Estimated by a model fitted to DFT

We ran ML-predicted r2SCAN+rVV10 on P63/mmc VP(10-10) on P-4m2 CdZnTe2(100) [zincblende (110)] (remark: this method failed a lab check: work of separation) and found that its work of separation is 0.5 J/m². When the MoGe₂(100) (Pnma)/BaS₃(100) (P-42₁m) interface is calculated with ML-predicted r2SCAN+rVV10 (remark: this method failed a lab check: work of separation), the work of separation is 1.52 J/m². When the Ti₃Al(0001) (P6₃/mmc)/NbTe₂(20-1) (C2/m) interface is calculated with ML-predicted r2SCAN+rVV10, the work of separation is 1.82 J/m². We ran ML-predicted r2SCAN+rVV10 on the MoTe₂(0001) (P6₃/mmc)/PbBr₂(001) (Pnma) interface and found that its work of separation is 0.25 J/m².